Estimates, from a fitted model

Columns: ML-estimated shear modulus [GPa]; ML-estimated Debye characteristic temperature [kelvin]; ML-estimated polycrystalline bulk modulus [GPa]; ML-estimated melting temperature [kelvin]
NTa3: 122 330 264 2677
Li3FeF6 (P21/c): 33.3 500 56 944
Lu2Zr2O7: 94 500 171 2553
Sc5Au8: 47.0 250 123 1824
Li0.9Mg0.05Nb0.92Ta0.08O3: 63 520 123 1478
SmCo2Pb2: 30.7 200 75 1308
AlCo3: 64 420 170 1536
Ti2AlC0.19N0.81: 118 720 168 2285
Al2.7Pd1.3: 44.3 360 123 1496
CaCd3F8: 33.6 350 94 1323
SrYZn2F9: 26.6 330 72 1127
F0.95I0.05: 4.84 170 7.4 147
Cs0.05K1.95O: 13.3 280 32.5 1006
Sm0.96Dy0.04: 19.6 170 37.5 1323
Ge0.92Ni4Sb9.26Si2.74: 43.1 270 89 967
NbAsO5: 49.7 440 58 1313